Estimated by a model fitted to DFT

diamond-cubic Ge, nearest-neighbor pair of a N_i interstitial and a Ga_Ge substitution by surrogate HSE06 (remark: shallow levels aren't counted) → transition level below conduction band (0/-1) 0.05 eV
HfZrO4 (space group Pc), nearest-neighbour configuration of an interstitial F atom and an interstitial N atom, an ordered alloy by ML-HSE06 → binding energy with pair and constituents neutral 1.98 eV
Si, Sb on the Si site paired with a Si vacancy in charge state -2, diamond-cubic by estimated r2SCAN → migration barrier 1.35 eV
BAs (space group F-43m), Mn_B bound to a nearest-neighbour B vacancy carrying total charge 0, zinc-blende by ML-estimated HSE06 → rate-limiting migration barrier 3.72 eV
4H-SiC, nearest-neighbor pair of an Al_Si substitution and substitutional Al on the Si sublattice by estimated HSE06 → binding energy, neutral complex from neutral partners 0.23 eV
BN (space group F-43m), Ag-on-B substitution paired with the H interstitial at nearest-neighbour distance by ML-estimated HSE06 → binding energy (positive if they attract) (between neutral defects) 4.96 eV
α-quartz SiO2, one F atom in place of a host O atom and substitutional Li on the Si site side by side by ML-estimated HSE06 (remark: shallow levels aren't counted) → energy of the +1/0 transition above the valence band top 1.29 eV
In2O3 (space group Ia-3), Fe_In with a neighbouring V_In carrying total charge +2, bixbyite by estimated r2SCAN → activation energy for migration 2.76 eV